Surrogate-model predictions for real and hypothetical materials

Cs3RbHg2H8 (P-3m1)
functional: ML-r2SCAN
hole effective mass mh* in the (001) plane: 1.78 m_e

Pr2SnPd5 (Pnma)
functional: ML-r2SCAN
TD: 219 K

C10H12N2O4Mg (P2/c)
functional: ML-r2SCAN+SOC
VB spin-splitting coefficient α: 0.0000 eV Å

monoclinic NiCoLaO5 (#14)
functional: ML-r2SCAN+U+rVV10
predicted minimum direct energy gap: 0.80 eV

(10-14) rhombohedral Eu3As2S8 surface (#167)
functional: ML-r2SCAN
predicted E_gap at the surface: 0.08 eV

LaMg5Al2 (Immm)
functional: ML-r2SCAN
R at λ = 650 nm: 66.9 %

Ca2Pt3CuGa4 (P-4m2)
functional: ML-r2SCAN
interband part of Im ε(ω) at a photon energy of 0.75 eV: 65

rhombohedral NiPdCl6 (#148)
functional: ML-r2SCAN+U
magnetization: 0.023 T

trigonal SrCaSc4Ti2S12 (#156), at 300 K
functional: ML-r2SCAN
frequency ω at which the normalized cumulative κL reaches 90%: 185 cm-1

trigonal Ta10Mn6N (#162)
functional: ML-r2SCAN
interband part of Im ε(ω) at a photon energy of 0.5 eV: 71

monoclinic KBe2F5 (#5)
functional: ML-r2SCAN shifted to the HSE06 gap
refractive index at 589 nm: 1.338

monoclinic magnesium scandium selenide (#10), at 300 K
functional: ML-r2SCAN+rVV10
four-phonon percentage of the total scattering rate of heat-carrying phonons: 7.4